Estimates, from a fitted model

# ML-estimated static dielectric constant ε_s; ML-estimated thermal conductivity [W m⁻¹ K⁻¹]; ML-estimated enthalpy of formation ΔH_f [eV/atom]; ML-estimated bandgap [eV]
SmYO₃ | 21 2.53 -3.87 5.4
La₂MnCuO₆ | 23 2.90 -2.74 1.0